ML-r2SCAN gives Cs₃ZnBi₂RuF₁₅ [Pm] an effective mass of electrons of 31 m₀. ML-r²SCAN+rVV10 gives K11Ca3Mg3Cl23 [C2/m] an effective mass of electrons of 0.49 m₀.